Approximate values from a learned model (not simulated directly)

| Crystal | Theory | Remark | Result |
|---|---|---|---|
| amorphous Ge11As27Se62 | ML-r²SCAN+D3 | a learned potential made the glass | predicted bandgap without tail states 1.78 eV |
| amorphous O56H44 (ρ = 1.887 g/cm³) | ML-r²SCAN+rVV10 | a learned potential made the glass | E_form -1.04 eV atom⁻¹ |